Machine-learning estimates, not calculations

With ML-r²SCAN+rVV10, we obtain for a fcc Cu(110)/cubic AgBr(110) stack (remark: this method failed a lab check: work of separation) an ideal work of separation (W_sep) of 1.52 J/m².
Calculations on a c-BN(110)/monoclinic AlNbO4(001) stack with ML-r²SCAN+rVV10 yield an ideal work of separation (W_sep) of 0.67 J/m².
Calculations on a fcc Au(100)/tetragonal BaHI(001) stack with ML-r²SCAN+rVV10 (remark: this method failed a lab check: work of separation) yield an ideal work of separation (W_sep) of 0.54 J/m².
Calculations on an anti-ThCr2Si2-type La2BiO2(101)/C15 YNi2(110) stack with ML-r²SCAN+rVV10 yield an ideal work of separation (W_sep) of 2.37 J/m².
Calculations on the La(001)/calcite-structured CaCO3(10−14) interface with ML-r²SCAN+rVV10 (remark: this method failed a lab check: a work of adhesion's change between two substrates) yield a separation work of 0.61 J/m².
Calculations on an A15 Nb3Te(110)/monoclinic Sr2B2O5(001) stack with ML-r²SCAN+rVV10 (remark: this method failed a lab check: work of separation) yield an ideal work of separation (W_sep) of 1.55 J/m².
Calculations on a tetragonal Sm2O2Te(102)/tetragonal La2O2Te(102) stack with ML-r²SCAN+rVV10 yield an ideal work of separation (W_sep) of 1.47 J/m².
With ML-r²SCAN+rVV10, we obtain for a cubic Cu3TaS4(110)/tetragonal SrMoO4(001) stack an ideal work of separation (W_sep) of 0.54 J/m².
Calculations on a B2 VTc(111)/trigonal Te(10-10) stack with ML-r²SCAN+rVV10 (remark: this method failed a lab check: work of separation) yield an ideal work of separation (W_sep) of 3.18 J/m².
With ML-r²SCAN+rVV10, we obtain for a hexagonal ScTe(10-11)/bcc V(100) stack an ideal work of separation (W_sep) of 2.69 J/m².
With ML-r²SCAN+rVV10, we obtain for a monoclinic Nb2O5(111)/orthorhombic Ca2Si(011) stack an ideal work of separation (W_sep) of 1.79 J/m².
With ML-r²SCAN+rVV10, we obtain for Pca21 HfO2(210) on P21 HfZrO4(102) [ferroelectric hafnia (210)] an ideal work of separation (W_sep) of 3.29 J/m².